Surrogate-model predictions

Calculations on AgBr(100) covered by NdSe(100) with ML-predicted r²SCAN+rVV10 (remark: this method failed a lab check: work of separation) yield a separation work of 1.16 J m-2. With ML-predicted r²SCAN+rVV10, we obtain for Cmcm TiSi2(001) on P21/c Bi2O3(010) (remark: this method failed a lab check: work of separation) a separation work of 0.89 J m-2.